Estimates for ideal, clean interfaces

Calculations on Pb(111) on Ta2O5(100) (B-type pentoxide structure) with ML-estimated r2SCAN+rVV10 (remark: this method failed a lab check: a work of adhesion's change between two substrates) yield a work of separation of 0.4 J/m².
With ML-estimated r2SCAN+rVV10, we obtain for the Pd₄S(110) [P4̄2₁c]/NaBr(100) [Fm3̄m] interface (remark: this method failed a lab check: work of separation) a work of separation of 0.7 J/m².